Crystal	Symmetry	Case	Method	Remark	Result
La₇Al₂In₁₆SbPt₇	I4mm, no. 107	-	ML-r2SCAN	-	interband ε_2 at 0.75 eV 45.5
NaLaHf₃Sb₄	I4/mmm, no. 139	-	ML-r²SCAN+rVV10	-	Fermi-level density of states 0.478 per eV per atom
Pt₅P₂	Cmcm, no. 63	-	ML-r2SCAN	-	free-carrier plasma energy without interband screening 3.76 eV
Cu2MnO2	C2/m	-	ML-r²SCAN+U	-	volume 11.8 A^3/atom
Sr₃Au₂Ga₄	C2/m, no. 12	-	ML-r2SCAN	-	ρλ along the most favorable axis 14.5 ×10⁻¹⁶ Ω m²
Zr₆NiHf₂	P-62m, no. 189	-	ML-r2SCAN	-	ε″(633 nm) 24.6
Rb4SrPa3O12	Im-3m	-	ML-r2SCAN	-	predicted fundamental gap including spin–orbit effects 0.00 eV
Sr₂AuGaN	P2₁/m, no. 11	-	ML-r2SCAN	-	lowest volume plasmon energy E_p 10.1 eV
La2CuNi30Ir2O38	Cm	-	ML-r²SCAN+U	-	C13 146 GPa
In₂Cu₆Ni₂Ir	P3, no. 143	-	ML-r2SCAN	-	resistivity–mean free path product (ρλ) 13.4 ×10⁻¹⁶ Ω m²
C₅H₆CdCl₃N₃O₂	C2/c, no. 15	-	ML-r²SCAN+SOC	-	valence-band spin-splitting strength α_v 0.0000 eV Å
BaLaCuSeS₂	Cmcm, no. 63	-	ML-r²SCAN+rVV10 and r²SCAN	-	hole polaron stabilization energy 64 meV
LiSrLaCl6	P-31c	-	ML-r²SCAN+rVV10	-	electron density-of-states effective mass 42 m_0
Sr₅Ca₂Ta₃O₁₅	I4/m, no. 87	-	ML-r2SCAN	-	D(E_F) with spin-orbit interaction 0.298 per eV per atom
CoGaAl	F-43m, no. 216	-	ML-r2SCAN	-	interband ε_2 at 2 eV 11.6
Ac₂MgPd₂	P4/mbm, no. 127	-	ML-r2SCAN	-	interband ε_2 at 2 eV 11.9
Al₄CrFe₈B₇Au	R3m, no. 160	-	ML-r2SCAN	-	D(E_F) with spin-orbit interaction 0.357 per eV per atom
Y₃VFe₈	P-3m1, no. 164	-	ML-r2SCAN	-	resistivity–mean free path product (ρλ) 25.2 ×10⁻¹⁶ Ω m²
ZrNb₄O₈	P-6m2, no. 187	-	ML-r²SCAN shifted to the HSE06 gap	-	real part of the refractive index for E ∥ c at 589 nm 3.21
Mg2HfZn6	P42/mnm	-	ML-r2SCAN	-	reflectance at a wavelength of 650 nm 68.6 %
CsK₂TaO₄	I-42m, no. 121	-	ML-r2SCAN	-	electron effective mass in the ab plane 0.55 m_0
Ca₄PdPt₂Ag	R-3m, no. 166	-	ML-r2SCAN	-	transverse sound velocity 1.93 km/s
Ca₄Sc	I4/m, no. 87	-	ML-r2SCAN	-	interband ε_2 at 0.5 eV 65
Mg₃AgCo₅	P6₃/mcm, no. 193	-	ML-r2SCAN	-	absorption cross section per unit volume of a small sphere in water from 400 to 700 nm 18.8 μm²/μm³
Ta3CuAt4	I-42m	-	ML-r2SCAN	-	r2SCAN band gap without spin-orbit coupling 0.47 eV
La5Ni3Ba2Si3BrF	P1	-	ML-r2SCAN	-	energy of the lowest non-ferromagnetic order relative to the ferromagnetic state 1 meV per magnetic atom
GaNi₁₆Ir₄Rh₃	Pmmm, no. 47	-	ML-r2SCAN	-	reflectance at a wavelength of 450 nm 66.6 %
KSbP2S8	Cc	-	ML-r²SCAN+rVV10 shifted to the HSE06 gap	-	real part of the refractive index for E ∥ c at 589 nm 2.57
Hf₃Ru₄Sn	R-3m, no. 166	-	ML-r2SCAN	-	interband ε_2 at 0.5 eV 14.9
Mg₂SnGeP₄	I-4, no. 82	Ca at the Mg position, growth conditions giving the lowest defect formation energy	ML-r²SCAN with HSE06 band edges	further charges may be stable	E_f(q = +1, E_F = E_VBM) 1.35 eV
Ga₂Ag₅Zn₂	P-6m2, no. 187	-	ML-r2SCAN	-	resistivity–mean free path product (ρλ) 11.2 ×10⁻¹⁶ Ω m²
YCdAsS	P3m1	-	ML-HSE06	-	predicted fundamental gap including spin–orbit effects 1.71 eV